ML estimates (not simulated directly).

1. tetragonal AlTh2C5 (1 1 2) surface [I4/mmm]: ML-RPBE ΔE_ads(NH2) at the RPBE level -1.02 eV